Surrogate-model predictions

wurtzite AlN (P63mc), Ga on the Al site beside a Fe atom occupying an Al site by ML-HSE06 (remark: shallow levels aren't counted) -> ε(0/-1) referenced to the valence band edge 3.39 eV
zinc-blende GaSb, nearest-neighbor pair of Ti at a Ga site and a Te_Sb substitution by estimated HSE06 (remark: shallow levels aren't counted) -> +2/0 level, VBM-referenced 0.57 eV
cubic Sc2O3 (Ia-3), complex of Zr at a Sc site and interstitial Li by estimated HSE06 (remark: shallow levels aren't counted) -> transition level above valence band (+2/0) 4.79 eV
monoclinic HfO2, empty Hf lattice site as a nearest neighbour of interstitial Na by ML-predicted HSE06 (remark: shallow levels aren't counted) -> position of the 0/-1 level above the VBM 1.54 eV
HfZrO4 (Pc), silver on the hafnium site next to zinc in place of one hafnium atom, an ordered alloy by ML-predicted HSE06 (remark: shallow levels aren't counted) -> -4/-5 charge-state transition energy above the VBM 2.25 eV
tetragonal GeO2, extra Fe atom between lattice sites in the first coordination shell of a single Te atom replacing O by ML-predicted HSE06 (remark: shallow levels aren't counted) -> E(+3/+2) − E_VBM 0.82 eV
cubic diamond (C), Fe interstitial adjacent to the Mg-on-C substitution by surrogate HSE06 (remark: shallow levels aren't counted) -> transition level for +1/0 relative to the VBM 1.68 eV
bixbyite In2O3, Be_In-P_In complex by ML-predicted HSE06 (remark: shallow levels aren't counted) -> energy of the +2/+1 transition above the valence band top 0.78 eV